Output of a DFT surrogate for materials that may not exist (not first-principles results).

When I222 Ag2BaSnSe4(001) on F-43m BAs(110) is calculated with ML-r²SCAN+rVV10, the interfacial dipole energy is -0.4 eV.
When hafnium carbide (100) [Fm-3m] grown on bismuth oxyfluoride (001) [P4/nmm] is calculated with ML-r²SCAN+rVV10, the interfacial dipole energy is 0.5 eV.